ML-r²SCAN+rVV10 gives bilayer HNi2TeSe (remark: this method failed a lab check) an interlayer separation energy of 0.47 J m⁻². ML-r2SCAN predicts that Sn3Bi3Te3Se4 in Cmmm has a resistivity ρ at 300 K of 105 micro-ohm cm.